Machine-learning estimates, not calculations

1. Ce(001) in contact with KCl(110) (rock salt type): surrogate r2SCAN+rVV10 (remark: this method failed a lab check: a work of adhesion's change between two substrates) work of separation W_sep 0.53 J/m2
2. Fm-3m Al(111) on Fd-3m LiGa(100): surrogate r2SCAN+rVV10 work of separation W_sep 1.38 J/m2